Neural-network predictions for known or invented materials:

compound	functional	energy per unit interface area [J m-2]
VNi2 on top of GaAs(110)	ML-r2SCAN meta-GGA	0.99
Ti3SiC2 on top of Si(111), with Sr segregation	ML-r2SCAN meta-GGA	0.30
ScCo on InGaAs2(001)	ML-r2SCAN meta-GGA	-0.17
HfAl3 on top of BeTe(110)	ML-r2SCAN meta-GGA	1.07
ScCu2Ga on top of AlN(0001)	ML-r2SCAN meta-GGA	1.29
Ta2Co on top of AlGaAs2(110)	ML-r2SCAN meta-GGA	0.99
PtCoO2 on top of O-terminated diamond(110)	ML-r2SCAN meta-GGA	-0.54
TiSi2 on top of GaSb(001)	ML-r2SCAN meta-GGA	1.26